Estimates from a network trained on simulations for possibly hypothetical materials (not first-principles results)

ML-r2SCAN run on Sc5Al15Ga8O8 (Cccm), Ga and Sc on each other's sites, charge: 0 finished: energy to exchange two nearby atoms = 2.62 eV
ML-r2SCAN run on hexagonal AmFr₃Sb₂O₆ (P6₃, no. 173), Am/Fr site exchange, charge: 0 finished: energy to exchange two nearby atoms = 1.72 eV
ML-r2SCAN run on orthorhombic NiCu₂O₃ (Cmmm, no. 65), Ni/Cu site exchange, charge: 0 finished: energy to exchange two nearby atoms = 0.49 eV
ML-r²SCAN+rVV10 run on monoclinic PuCeTl₂Se₄ (P2/m, no. 10), Pu/Tl site exchange, charge: 0 finished: energy to exchange two nearby atoms = 0.69 eV
ML-r2SCAN run on triclinic Co₁₃Fe₂ (P1̄, no. 2), Co/Fe site exchange, charge: 0 finished: energy to exchange two nearby atoms = -0.03 eV
ML-r2SCAN run on rhombohedral InPC₄N₄ (R3c, no. 161), P/In site exchange, charge: 0 finished: energy to exchange two nearby atoms = 2.70 eV
ML-r2SCAN run on tetragonal TeP₃S₂O₃ (I4/mmm, no. 139), O/Te site exchange, charge: 0 finished: energy to exchange two nearby atoms = 2.00 eV
ML-r2SCAN run on tetragonal SrGeO₄H₂ (I4̄2d, no. 122), H/Ge site exchange, charge: 0 finished: energy to exchange two nearby atoms = 3.74 eV
ML-r²SCAN+rVV10 run on hexagonal Mo₂Se₃O (P6̄m2, no. 187), O/Se site exchange, charge: 0 finished: energy to exchange two nearby atoms = 0.15 eV
ML-r2SCAN run on Al3Ru2O7 (I4/mmm), Ru and Al on each other's sites, charge: 0 finished: energy to exchange two nearby atoms = 1.11 eV
ML-r2SCAN run on monoclinic RuAg₃Sr₂O₆ (C2/m, no. 12), Ru/Ag site exchange, charge: 0 finished: energy to exchange two nearby atoms = 3.45 eV
ML-r2SCAN run on rhombohedral MgSnAl₂O₆ (R3̄, no. 148), Mg/Sn site exchange, charge: 0 finished: energy to exchange two nearby atoms = 1.23 eV